According to ML-r²SCAN+rVV10 with HSE06 band edges, a hydrogen monovacancy in Be₄CdN₂H₄Cl₂ (space group No. 12) (remark: further charges may be stable) has a (+/0) defect level above the top of the valence band of 2.39 eV. According to ML-r²SCAN+rVV10 with HSE06 band edges, Ir(001) deposited on LaInO₃(100) has a Schottky barrier Φ_n of 1.76 eV. According to ML-r2SCAN, Sr₂AuF₈ (space group No. 62) has an average electron effective mass of 17.7 m₀. At the ML-r²SCAN with HSE06 band edges level, the MnSi–diamond(001) interface (remark: this method failed a lab check) shows a Schottky barrier Φ_n of 4.33 eV. According to ML-r²SCAN+rVV10, PaAuBr₆ (space group No. 2) has a modulus of rigidity (G) of 5.9 GPa. At the ML-r2SCAN level, Cu with I in solid solution (750 K) shows a grain boundary segregation free energy of -1.27 eV. According to ML-r2SCAN, a (01-18)-oriented mercury sulfide surface (space group No. 160) has a valence band maximum below the vacuum level of 5.73 eV. At the ML-r2SCAN level, the (001) surface of TiRh2S4 (space group C2/c) shows a surface energy per unit area of 0.70 J m⁻². At the ML-r²SCAN+rVV10 level, CdP₂(100) on top of ZnGeAs₂(110) (remark: this method failed a lab check) shows an ideal work of separation of 0.82 J m⁻². According to ML-r²SCAN+U+rVV10, AlAgCs₂Cl₆ (space group No. 12) has an average electron effective mass of 0.42 m₀. According to ML-r²SCAN with HSE06 band edges, an oxygen monovacancy in GaNdCaO₄ (space group No. 19) (in the growth that favours it most) (remark: further charges may be stable) has an energy of defect formation with the Fermi level at the gap centre of 0.89 eV. According to ML-r²SCAN with HSE06 band edges, an indium self-interstitial in indium vanadate (space group No. 88) (remark: further charges may be stable) has a (+/0) defect level above the top of the valence band of 2.99 eV. According to ML-r²SCAN+U and HSE06, BaFeAs₂O₈ (space group No. 12) has a static dielectric constant ε_0 of 13.6. At the ML-r2SCAN level, a-Al₂O₃ with a RhRe metal gate (remark: a learned potential made the glass; this method failed a lab check) shows an EWF of 4.61 eV. According to ML-r²SCAN on a learned potential's paths, O migration by the vacancy mechanism in SrOsO3 (space group R-3m) (path: the easiest) has a migration energy of 1.87 eV. According to ML-r2SCAN, a-Hf₅₃Ni₂₃P₂₄ (at.%) (remark: a learned potential made the glass) has a density of 11.61 g/cm3.